glassy Al–W–O–N (18.4 at.% Al, 14.4 at.% W, 59.8 at.% O and 7.4 at.% N) was studied in ML-r²SCAN+rVV10 (remark: a learned potential made the glass), where its formation energy equals -2.49 eV/atom.

amorphous N94Si6 oxide was studied in ML-r²SCAN+rVV10 (remark: a learned potential made the glass), where its formation energy equals -1.11 eV/atom.

glassy C:H (60 at.% C and 40 at.% H, density 1.698 g/cm³) was studied in ML-r²SCAN+rVV10 (remark: a learned potential made the glass), where its formation energy equals 0.16 eV/atom.

glassy Si–Ca–O–N (28 at.% Si, 14.4 at.% Ca, 32.3 at.% O and 25.4 at.% N) was studied in ML-r²SCAN+rVV10 (remark: a learned potential made the glass), where its formation energy equals -2.28 eV/atom.